Predictions of a model fitted to DFT for real and hypothetical materials (not first-principles results)

The (202̄1) facet of RbNi₂In₉ (space group P6/mmm) was studied in ML-r²SCAN, where its E_surf equals 0.56 J m-2. Within ML-r²SCAN+rVV10, Cu(111) on Cu2O(111) (cuprite structure) (remark: this method failed a lab check) is found to have a work of separation of 2.06 J m-2. Interstitial Fe in GeAs2Se4 (space group R-3m) was studied in an ML model of the study of a defect (r²SCAN+rVV10, against HSE06's band edges) (remark: further charges may be stable), where its mid-gap defect formation energy in the most favourable chemical-potential limit equals 1.28 eV. Mn2Zr2Se6 (space group R3) was studied in ML-r²SCAN+rVV10, where its rigidity modulus equals 29.2 GPa. N incorporated on the Se sublattice in ScInSe₂ (space group R3m) was studied in ML-r²SCAN+rVV10 with HSE06 band edges (remark: further charges may be stable), where its (0/-1) level relative to the valence band maximum equals 0.01 eV. Within ML-HSE06, a native F interstitial in ordered Ga₀.₅Al₀.₅F₃ (space group R3̄) (remark: further charges may be stable) is found to have a (+1/0) level relative to the valence band maximum of 1.23 eV. The (221) facet of VSc (space group Fd3̄m) was studied in ML-r²SCAN, where its workfunction equals 3.28 eV. TePdAu₂ (space group Fmmm) was studied in ML-r²SCAN, where its intraband plasma frequency equals 3.58 eV.